Machine-learning estimates, not calculations

α-quartz SiO2, nearest-neighbor pair of tellurium at an oxygen site and gallium substituting for oxygen
functional: ML-HSE06
binding energy (positive if they attract) (Ga_O(0) + Te_O(0) → Ga_O–Te_O(0)): 1.46 eV